## Ge6H14F3N2NaO8 (P-1)
ML-r2SCAN+rVV10 results
estimated ∂E_g/∂(ln V): 1.26 eV